Estimated by a model fitted to DFT

{"formula": "Ti5Al2C3(0001)/Nb3Sn(100) stack", "xc": "ML-predicted r²SCAN+rVV10", "work of separation [J/m²]": 3.85}
{"formula": "GaAs(100)/SrSnO3(101) stack", "xc": "ML-predicted r²SCAN+rVV10", "work of separation [J/m²]": 1.47}
{"formula": "Ta(100)/Ga2AsP(100) [zincblende (110)] stack", "xc": "ML-predicted r²SCAN+rVV10", "remark": "this method failed a lab check: work of separation", "work of separation [J/m²]": 3.44}
{"formula": "AlB2-type YSi2(11-20)/CoB(001) stack", "xc": "ML-predicted r²SCAN+rVV10", "work of separation [J/m²]": 3.09}